Rough figures, taken from calculations and perturbed at random

approximate HSE06 run on monoclinic zirconia (P2_1/c), F-on-O substitution neighboring a Ca-on-Zr substitution finished: binding energy (positive if they attract) (Ca_Zr(-2) + F_O(+1) → Ca_Zr–F_O(-1)) = 1.1 eV
approximate HSE06 run on β-Si3N4 (P63/m), Si on N's site next to Si on N's site finished: binding energy (positive if they attract) (Si_N(+1) + Si_N(+1) → Si_N–Si_N(+2)) = -0.33 eV
approximate HSE06 run on InGaZnO4 (IGZO) (P2/m), O-site vacancy neighboring an Al-on-Ga substitution, ordered arrangement of the alloy atoms finished: binding energy (positive if they attract) (between neutral defects) = -0.21 eV
approximate HSE06 run on zincblende silicon carbide, H interstitial neighboring an O-on-C substitution finished: binding energy (positive if they attract) (Fermi level at the conduction band's bottom) = 1.31 eV
approximate HSE06 run on HfO2 (Pca21), Al on Hf's site next to Mg on Hf's site (remark: the host may rearrange around Al_Hf–Mg_Hf(0); the host may rearrange around Mg_Hf(0)) finished: binding energy (positive if they attract) (Al_Hf(0) + Mg_Hf(0) → Al_Hf–Mg_Hf(0)) = 0.8 eV
approximate HSE06 run on diamond cubic silicon (Fd-3m), substitutional Au atom neighboring a substitutional Al atom finished: binding energy (positive if they attract) (Al_Si(-1) + Au_Si(0) → Al_Si–Au_Si(-1)) = 0.68 eV
approximate HSE06 run on bixbyite In2O3 (Ia-3), Zn on In's site next to Zr on In's site finished: binding energy (positive if they attract) (Zn_In(-1) + Zr_In(+1) → Zn_In–Zr_In(0)) = 0.67 eV
approximate HSE06 run on HfZrO4 (HZO) (Pc), Ta-on-Hf substitution neighboring an Al-on-Hf substitution, ordered arrangement of the alloy atoms (remark: the host may rearrange around Al_Hf–Ta_Hf(+2); the host may rearrange around Al_Hf(+1)) finished: binding energy (positive if they attract) (Al_Hf(+1) + Ta_Hf(+1) → Al_Hf–Ta_Hf(+2)) = 0.36 eV
approximate HSE06 run on beta-gallium oxide (C2/m), O-site vacancy neighboring a Si-on-Ga substitution finished: binding energy (positive if they attract) (Si_Ga(+1) + v_O(0) → Si_Ga–v_O(+1)) = -1.33 eV
approximate HSE06 run on wurtzite zinc oxide, interstitial Zn neighboring a Mg-on-Zn substitution (remark: Mg_Zn–Zn_i(+2) has rearranged away from the named sites) finished: binding energy (positive if they attract) (Mg_Zn(0) + Zn_i(+2) → Mg_Zn–Zn_i(+2)) = 0.1 eV
approximate HSE06 run on wurtzite gallium nitride (P6_3mc), Ge-on-Ga substitution neighboring a F-on-N substitution finished: binding energy (positive if they attract) (between neutral defects) = 0.88 eV